Calculated results with some random noise added

With approximate HSE06, we obtain for the C-F pair (C_O–F_i) in baddeleyite-type HfO2 (remark: C_O–F_i(+3) can rearrange into a lower defect; C_O–F_i can rearrange into a lower defect; F_i can rearrange into a lower defect) a pairing energy (positive if bound) for C_O•••• + F_i′ ⇌ (C_O-F_i)••• of 2.73 eV.